Surrogate-model predictions

{"formula": "interface between Ba(110) and KCl(001) (rock salt type)", "xc": "surrogate r2SCAN+rVV10", "remark": "this method failed a lab check: a work of adhesion's change between two substrates", "work of separation [J/m²]": 0.2}
{"formula": "MgCu2(110) (Fd-3m)/ZrO2(100) (Pca21) interface", "xc": "surrogate r2SCAN+rVV10", "remark": "this method failed a lab check: work of separation", "work of separation [J/m²]": 1.4}
{"formula": "V3B2(201) (P4/mbm)/YSe(100) (Fm-3m) interface", "xc": "surrogate r2SCAN+rVV10", "work of separation [J/m²]": 2}
{"formula": "Fm-3m Al(100) on Im-3m Fe(100)", "xc": "surrogate r2SCAN+rVV10", "work of separation [J/m²]": 5}